These calculated values have been blurred a little, so none is exact

formula & space group & case & functional & remark & migration barrier in all three dimensions [eV] \\
\hline
diamond-cubic Si & Fd3̄m, no. 227 & Al–vacancy pair moving on the Si sublattice, -1 charge state & approximate r2SCAN & In r2SCAN, at the lowest form, the triplet lies only +0.06 eV from the closed shell before it relaxes, and it has a path only in the smaller cell & 1.57 \\